Estimates, from a fitted model

For each compound: ML-estimated band gap E_g [electron volts]; ML-estimated heat of formation [eV atom⁻¹]; ML-estimated melting point [kelvin]
CdS0.4Te0.6 = 1.51 -0.60 1300
AlAs0.5Sb0.5 = 1.69 -0.41 1500
NaCr5Te8 = 0.19 -0.45 1200
CrNb(PbO3)2 (Pm-3m) = 2.00 -2.12 1800
Co(BiO3)2 = 0.97 -1.07 1200
Zr0.96Sn0.04O2 = 5.38 -3.75 2600
Ba2ScAlO0.1Te4.9 = 1.36 -1.51 1400
SrLa2ZnO5 = 4.75 -3.19 2000